Estimates for ideal, clean interfaces

film of tetragonal Ba2HfS4 (001) on rhombohedral ScBO3 (10-14) / surrogate r2SCAN+rVV10 / work per unit area to separate the interface into two free surfaces: 0.77 J m-2
film of B2 TiTc (111) on rock-salt MgO (100) / surrogate r2SCAN+rVV10 (remark: this method failed a lab check: work of separation) / work per unit area to separate the interface into two free surfaces: 1.12 J m-2
film of trigonal SrZn2As2 (10-11) on tetragonal LaOCl (001) / surrogate r2SCAN+rVV10 / work per unit area to separate the interface into two free surfaces: 0.4 J m-2
film of cubic LuNiSb (110) on cubic AlSb (110) / surrogate r2SCAN+rVV10 / work per unit area to separate the interface into two free surfaces: 2 J m-2
Tl(0001) on CaO(110) (rock salt structure) / surrogate r2SCAN+rVV10 (remark: this method failed a lab check: a work of adhesion's change between two substrates) / reversible work per unit area to separate the interface into two free surfaces: 0.9 J m-2
film of hexagonal Mg (0001) on face-centered cubic Ni (110) / surrogate r2SCAN+rVV10 / work per unit area to separate the interface into two free surfaces: 3.1 J m-2
Cmcm SrSn(001) on P-6m2 MoP(10-10) / surrogate r2SCAN+rVV10 / work per unit area to separate the interface into two free surfaces: 1.56 J m-2
P63/mmc Ti2GaN(0001) on R-3m Bi(0001) / surrogate r2SCAN+rVV10 / work per unit area to separate the interface into two free surfaces: 1.75 J m-2
film of cubic SrN2O6 (100) on tetragonal WO3 (001) / surrogate r2SCAN+rVV10 / work per unit area to separate the interface into two free surfaces: 0.7 J m-2
film of CrB-type NiB (010) on antifluorite Ir2P (110) / surrogate r2SCAN+rVV10 / work per unit area to separate the interface into two free surfaces: 3.36 J m-2
Co (0001) in contact with rutile-type SiO2 (100) / surrogate r2SCAN+rVV10 (remark: this method failed a lab check: a work of adhesion's change between two substrates) / reversible work per unit area to separate the interface into two free surfaces: 0.64 J m-2
film of tetragonal CuAl2 (110) on hexagonal YGa2 (0001) / surrogate r2SCAN+rVV10 / work per unit area to separate the interface into two free surfaces: 2.48 J m-2
Fd-3m LiGa(111) on Pm-3m VIr3(100) / surrogate r2SCAN+rVV10 / work per unit area to separate the interface into two free surfaces: 3.44 J m-2
film of α-W (110) on hexagonal Pt2Si3 (0001) / surrogate r2SCAN+rVV10 / work per unit area to separate the interface into two free surfaces: 3.97 J m-2
film of α-Al (100) on cubic InAs (100) / surrogate r2SCAN+rVV10 (remark: this method failed a lab check: work of separation) / work per unit area to separate the interface into two free surfaces: 1.5 J m-2
film of monoclinic LaTaO4 (001) on cubic LaAlO3 (110) / surrogate r2SCAN+rVV10 / work per unit area to separate the interface into two free surfaces: 1.85 J m-2
film of orthorhombic Nb3B4 (001) on trigonal TiSe2 (0001) / surrogate r2SCAN+rVV10 / work per unit area to separate the interface into two free surfaces: 2.31 J m-2
film of cuprite Cu2O (110) on monoclinic Cu2SiS3 (010) / surrogate r2SCAN+rVV10 / work per unit area to separate the interface into two free surfaces: 1.13 J m-2
P63/mmc Ta2GaC(0001) on Pm-3m YAg(111) / surrogate r2SCAN+rVV10 / work per unit area to separate the interface into two free surfaces: 3.42 J m-2
film of tetragonal ZnCN2 (110) on hexagonal Nd2O3 (0001) / surrogate r2SCAN+rVV10 / work per unit area to separate the interface into two free surfaces: 1 J m-2
film of bcc Li (100) on zircon-type TbVO4 (110) / surrogate r2SCAN+rVV10 (remark: this method failed a lab check: work of separation) / work per unit area to separate the interface into two free surfaces: 1.75 J m-2
film of hexagonal SrIn2P2 (0001) on fluorite ThO2 (111) / surrogate r2SCAN+rVV10 / work per unit area to separate the interface into two free surfaces: 0.77 J m-2
film of B2 TiTc (110) on tetragonal Ta2Si (211) / surrogate r2SCAN+rVV10 / work per unit area to separate the interface into two free surfaces: 5.08 J m-2
film of cubic BaSnO3 (100) on hexagonal WSe2 (0001) / surrogate r2SCAN+rVV10 / work per unit area to separate the interface into two free surfaces: 0.54 J m-2